At the ML-r²SCAN+rVV10 level, a-Ge20Se63S17 (at.%) (remark: a learned potential made the glass) shows a ρ of 3.81 g/cm3.

According to ML-r²SCAN+rVV10, a-Bi2O3–B2O3–TiO2 (49.5 mol% Bi2O3, 41 mol% B2O3, 9.5 mol% TiO2) (remark: a learned potential made the glass) has a ρ of 6.63 g/cm3.

At the ML-r²SCAN+rVV10 level, a-Y25As21Te54 (at.%) (remark: a learned potential made the glass) shows a ρ of 5.34 g/cm3.

At the ML-r²SCAN+rVV10 level, a-Ta2O5–SrO (55 mol% Ta2O5, 45 mol% SrO) (remark: a learned potential made the glass) shows a ρ of 6.96 g/cm3.

According to ML-r²SCAN+rVV10, amorphous Pb0.72Ba0.28O0.222N0.519 (remark: a learned potential made the glass) has a ρ of 6.86 g/cm3.

At the ML-r²SCAN+rVV10 level, a-Nb2O5–PbO (53.8 mol% Nb2O5, 46.2 mol% PbO) (remark: a learned potential made the glass) shows a ρ of 5.53 g/cm3.

According to ML-r²SCAN+rVV10, a-Lu2O3–SiO2–HfO2 (43.9 mol% Lu2O3, 40.3 mol% SiO2, 15.8 mol% HfO2) (remark: a learned potential made the glass) has a ρ of 7.46 g/cm3.

At the ML-r²SCAN+rVV10 level, amorphous Zr45Sb13S26Te16 (remark: a learned potential made the glass) shows a ρ of 5.72 g/cm3.

According to ML-r²SCAN+rVV10, a-Si0.72Ca0.17Y0.11O0.64N0.75 (remark: a learned potential made the glass) has a ρ of 3.16 g/cm3.

At the ML-r²SCAN+rVV10 level, amorphous Ag42Ge19Sr12Se27 (remark: a learned potential made the glass) shows a ρ of 6.66 g/cm3.

According to ML-r²SCAN+rVV10, a-Al2O3–ZrO2–HfO2 (29 mol% Al2O3, 47.7 mol% ZrO2, 23.2 mol% HfO2) (remark: a learned potential made the glass) has a ρ of 5.46 g/cm3.

According to ML-r²SCAN+rVV10, amorphous Ga8Sb5Te87 (remark: a learned potential made the glass) has a ρ of 5.69 g/cm3.

According to ML-r²SCAN+rVV10, amorphous Ta96Nb4 oxide (remark: a learned potential made the glass) has a ρ of 7.33 g/cm3.

According to ML-r²SCAN+rVV10, a-Ge14As39S47 (at.%) (remark: a learned potential made the glass) has a ρ of 3.40 g/cm3.

According to ML-r²SCAN+rVV10, a-Si5Sb17Se78 (at.%) (remark: a learned potential made the glass) has a ρ of 4.56 g/cm3.

At the ML-r²SCAN level, amorphous W55Y45 alloy (at.%) (remark: a learned potential made the glass) shows a ρ of 10.15 g/cm3.

According to ML-r²SCAN, a-Ti39Cu12Si49 (at.%) (remark: a learned potential made the glass) has a ρ of 4.70 g/cm3.

At the ML-r²SCAN+rVV10 level, amorphous Ga33Zn30Y21Si16 oxide (remark: a learned potential made the glass) shows a ρ of 4.79 g/cm3.

According to ML-r²SCAN+rVV10, a-Ga2O3–GeO2–Nb2O5 (47.2 mol% Ga2O3, 40 mol% GeO2, 12.8 mol% Nb2O5) (remark: a learned potential made the glass) has a ρ of 4.74 g/cm3.

At the ML-r²SCAN+rVV10 level, amorphous In2O3-doped Ga2O3 (4 mol% In2O3) (remark: a learned potential made the glass) shows a ρ of 5.33 g/cm3.

According to ML-r²SCAN+rVV10, a-Ga14Ge61Se25 (at.%) (remark: a learned potential made the glass) has a ρ of 5.08 g/cm3.

At the ML-r²SCAN+rVV10 level, a-SiO2–MgO–Al2O3 (77.2 mol% SiO2, 16.9 mol% MgO, 5.8 mol% Al2O3) (remark: a learned potential made the glass) shows a ρ of 2.43 g/cm3.

At the ML-r²SCAN+rVV10 level, a-SiO2–Al2O3–La2O3 (72.6 mol% SiO2, 17.8 mol% Al2O3, 9.6 mol% La2O3) (remark: a learned potential made the glass) shows a ρ of 3.16 g/cm3.

According to ML-r²SCAN+rVV10, a-Y2O3–SiO2–Al2O3 (58 mol% Y2O3, 31.9 mol% SiO2, 10.1 mol% Al2O3) (remark: a learned potential made the glass) has a ρ of 4.54 g/cm3.

At the ML-r²SCAN+rVV10 level, amorphous Ge58Se5S37 (remark: a learned potential made the glass) shows a ρ of 4.05 g/cm3.

According to ML-r²SCAN+rVV10, a-Ta41S59 (at.%) (remark: a learned potential made the glass) has a ρ of 8.54 g/cm3.

According to ML-r²SCAN+rVV10, a-Ga0.71La0.18Si0.05Ta0.06O1.06N0.35 (remark: a learned potential made the glass) has a ρ of 5.69 g/cm3.

At the ML-r²SCAN+rVV10 level, a-Ga2O3–SiO2 (66.7 mol% Ga2O3, 33.3 mol% SiO2) (remark: a learned potential made the glass) shows a ρ of 4.50 g/cm3.

At the ML-r²SCAN level, amorphous Co75Ga13B12 alloy (at.%) (remark: a learned potential made the glass) shows a ρ of 8.49 g/cm3.

According to ML-r²SCAN+rVV10, amorphous Ge21Ga30Te49 (remark: a learned potential made the glass) has a ρ of 5.37 g/cm3.

According to ML-r²SCAN+rVV10, amorphous Zn38Sn33Zr20Sc9 oxide (remark: a learned potential made the glass) has a ρ of 5.84 g/cm3.

At the ML-r²SCAN+rVV10 level, a-Al0.59Si0.18Ba0.18La0.05O1.25N0.17 (remark: a learned potential made the glass) shows a ρ of 3.71 g/cm3.